Estimates, from a fitted model

compound | ML-estimated room-temperature resistivity [μΩ-cm]
N2 Ru3, 50.1
ZrC$_{0.95}$B$_{0.05}$, 49.7
B2 Pd3 Sr1, 29.6
Ti2.5Si3Ni2.5, 177
Zr2IrSe (P63/mmc), 164
Al4 Cu1 Ge2 Nd1, 50.0
B2 Ni2 Si1 Tb1, 47.7
Ba5 Co1 Pb3, 233
Ga2 Sr1 Ti2, 87
RbYb(FeAs)4 (P4/mmm), 215
Rh3 Te1, 64
SrPt2Bi2, 54
C3 Ru2 (P6$_{3}$/mmc, no. 194), 32.9
Ti3Fe14Co2Sb4Rh4, 71
Tb3Ir4Ge4, 161
In2Ir2O7, 359
Pd$_{0.1}$Au$_{1.9}$Pb$_{0.951}$, 41.9
Al1 N1 Nd2, 71
Ge1 Nb1 Pd1, 138
B4 Mg1 Pt3, 73
Ce$_{0.61}$Y$_{0.39}$As (Fm-3m, no. 225), 220
Fe1 Ta11, 39.0
Ge2 Mg1 Y1, 46.8
ErV, 79
Cr1 Ga2 O2, 94
In$_{0.97}$Ga$_{0.03}$, 12.7
Ta0.477Nb4.293Te4, 237
Hf4 O1 Pt2, 292
ErNi2Se2C, 101
Cu1 Ho1 Sc1, 65
Hf4AlN3, 102
Gd5 Rh3, 116